Estimates, from a fitted model

# ML-estimated thermal conductivity λ [W/(m K)]; ML-estimated linear thermal expansion coefficient [10⁻⁶/K]
Ti0.94Sb0.06O2: 5.2, 7.3
AsScY: 9.3, 12
F₃S₃SbSr₃: 1.15, 19
F₃KSr: 3.16, 23
Nd₀.₀₀₅Y₀.₉₉₅AsO₄: 10.9, 5.4
BaCo2GeS6: 1.41, 12
FeInNiO₇W: 3.53, 8
AsNiTm: 5.4, 12